Estimates for ideal, clean interfaces

Within ML-predicted r2SCAN+rVV10, the Pnma CaZrO3(001)/Pna21 BiInO3(010) interface is found to have a work of separation of 2.71 J/m². the I41md TaP(001)/P21/m TaS3(10-2) interface was studied in ML-predicted r2SCAN+rVV10, where its work of separation equals 3.01 J/m².